Output of a DFT surrogate for possibly hypothetical materials:

CaZrO3 (001) (orthorhombic perovskite type)/Pt (001) interface by ML-r2SCAN+rVV10 (remark: this method failed a lab check) -> ideal work of separation 1.58 J m-2